Neural-network predictions for known or invented materials.

compound & symmetry & theory & remark & result \\
\hline
Hf$_5$RuZn$_4$ & #107 & ML-r2SCAN & - & formation enthalpy -0.34 eV/atom \\
glassy Zr$_{41}$N$_{59}$ (at.%) & - & ML-r2SCAN & a learned potential made the glass & E$_{form}$ -1.76 eV/atom \\